Surrogate-model predictions

ZrO2 (P42/nmc), Cr migration by the interstitial mechanism, tetragonal, charge +2
functional: estimated r²SCAN
migration barrier: 2.2 eV

Y₂O₃ (Ia3̄, no. 206), interstitial Mn (Mnᵢ) diffusion, bixbyite, singly positive
functional: ML-estimated HSE
migration barrier: 0.84 eV

WS₂ (P6₃/mmc, no. 194), interstitial Cl (Clᵢ) diffusion, bulk 2H, singly negative
functional: ML-predicted r²SCAN
migration barrier: 1.02 eV

SiC (P6₃mc, no. 186), interstitial As (Asᵢ) diffusion, 4H, singly negative
functional: ML-estimated HSE
migration barrier: 1.75 eV

Ge (Fd-3m), I migration by the interstitial mechanism, diamond-cubic, charge +1
functional: ML-estimated r²SCAN
migration barrier: 1.58 eV

HfO₂ (Pca2₁, no. 29), interstitial Fe (Feᵢ) diffusion, polar orthorhombic, net charge 0
functional: surrogate r²SCAN
migration barrier: 1.78 eV

C (Fd-3m), Nb migration by the interstitial mechanism, diamond-cubic, charge -1
functional: estimated r²SCAN
migration barrier: 4.06 eV

CaF₂ (Fm3̄m, no. 225), interstitial Hf (Hfᵢ) diffusion, fluorite-type, doubly positive
functional: ML-r²SCAN
migration barrier: 1.91 eV

GaN (P6₃mc, no. 186), interstitial Se (Seᵢ) diffusion, wurtzite, doubly positive
functional: estimated r²SCAN
migration barrier: 1.29 eV

Al₂O₃ (R3̄c, no. 167), interstitial S (Sᵢ) diffusion, corundum, net charge 0
functional: ML-HSE
migration barrier: 1.53 eV

In2O3 (Ia-3), W migration by the interstitial mechanism, bixbyite, charge +1
functional: ML-estimated r²SCAN
migration barrier: 1.47 eV

AlAs (F4̄3m, no. 216), diffusion of the Si_{As}-Va_{As} complex, zinc-blende, singly negative
functional: ML-HSE
migration barrier: 2.55 eV

GaSb (F4̄3m, no. 216), interstitial Ni (Niᵢ) diffusion, zinc-blende, doubly positive
functional: ML-HSE
migration barrier: 0.61 eV

TiO₂ (I4₁/amd, no. 141), diffusion of the Re_{Ti}-Va_{Ti} complex, anatase, singly negative
functional: surrogate HSE
migration barrier: 2.87 eV